Rough figures, taken from calculations and perturbed at random

With approximate r2SCAN, we obtain for Pd substituting Ag and migrating via a Ag vacancy in fcc Ag a migration energy (in all three dimensions) of 0.78 eV.

With approximate r2SCAN, we obtain for mobile interstitial Pt with charge 0 in Al2O3 [R-3c] (corundum) (remark: r2SCAN's barrier changed by +0.32 eV from the smaller supercell to the larger, so it may not be converged in the cell's size) a rate-limiting migration barrier (in all three dimensions) of 1.58 eV.

Calculations on Ga on interstitial sites carrying total charge +1 in zinc-blende InP with approximate r2SCAN yield a hopping barrier for long-range diffusion (in all three dimensions) of 1.47 eV.

With approximate r2SCAN, we obtain for interstitially diffusing K, q = +1 in rhombohedral LaAlO3 an activation energy for migration (in all three dimensions) of 1.25 eV.

Calculations on Ga_int(+3) in Hf0.5Zr0.5O2 in hafnia's polar orthorhombic form, with Hf and Zr in alternate (001) planes with approximate r2SCAN yield a hopping barrier for long-range diffusion (along [1 0 0]) of 1.73 eV.

With approximate r2SCAN, we obtain for Ta(i)^+5 in ZnO (wurtzite) (remark: In r2SCAN a form with the displaced host atom further from the guest, or the host further rearranged, lies up to 0.8 eV below the lowest compact form) a migration energy (within the (0 0 1) plane) of 1.08 eV.

Calculations on Ta migration by the interstitial mechanism in GaP [F-43m] (zinc-blende, charge 0, unpaired electrons: 1) with approximate HSE06 (remark: The search reached its limit of time before it had tried every likely hop, so a lower path is likelier than usual; If the spin changes on the way, to 3 unpaired electrons, the barrier in r2SCAN could be as low as 1.66 eV; If the spin changes on the way, to 3 unpaired electrons, the barrier in HSE06 could be as low as 1.70 eV) yield a migration enthalpy (in all three dimensions) of 1.95 eV.

Calculations on interstitial Cu atoms carrying total charge +1 in GeO2 (α-quartz) with approximate r2SCAN yield an energy barrier for diffusion (excluding formation) (along [0 0 1]) of 0.21 eV.

With approximate HSE06, we obtain for interstitial Ar diffusion in Y3Al5O12 [Ia-3d] (garnet, charge 0) (remark: In r2SCAN a form with the displaced host atom further from the guest, or the host further rearranged, lies up to 0.5 eV below the lowest compact form) a migration barrier (in all three dimensions) of 0.75 eV.

Calculations on diffusion of interstitial vanadium in rutile SnO2 (charge state +4, unpaired electrons: 1) with approximate r2SCAN yield a migration barrier (along [0 0 1]) of 0.81 eV.

With approximate r2SCAN, we obtain for the -2 state of vacancy-assisted Cu on Zn sites (with V_Zn) in ZnSe (zinc-blende, unpaired electrons: 1) a kinetic barrier to long-range diffusion (in all three dimensions) of 1.01 eV.

With approximate r2SCAN, we obtain for Al on interstitial sites with charge +3 in ZrSiO4 [I41/amd] (zircon-type) a kinetic barrier to long-range diffusion (along [0 0 1]) of 0.47 eV.

Calculations on migration of interstitial F in TiO2 [P42/mnm] (rutile, charge +1) with approximate HSE06 (remark: At the highest saddle the closed shell isn't the lowest electronic state) yield an activation energy for migration (along [1 -1 0]) of 2.84 eV.

Calculations on Sb(i) with charge +5 in SrTiO3 [I4/mcm] (tetragonal) with approximate HSE06 yield a kinetic barrier to long-range diffusion (in all three dimensions) of 4.1 eV.

Calculations on interstitial Pd atoms with charge 0 in Y2O3 [Ia-3] (bixbyite) with approximate r2SCAN yield a diffusion barrier (in all three dimensions) of 1.07 eV.

Calculations on B on interstitial sites in Nb (bcc) with approximate r2SCAN yield a migration barrier (in all three dimensions) of 0.85 eV.